Q: What does ML-r2SCAN+rVV10 with HSE06 band edges give for the tetragonal InBi(102)/monoclinic BiO2(001) interface (remark: this method failed a lab check)?
A: The n-type SBH is 0.14 eV.